formula	symmetry	system	method	remark	result
elemental silicon	Fd-3m	P_{Si} center	ML-r²SCAN	further charges may be stable	donor level (+/0) above Ev 1.08 eV
Al4ZnGe5Bi7	P2/m	-	ML-r²SCAN+rVV10	-	shear modulus G 19.0 GPa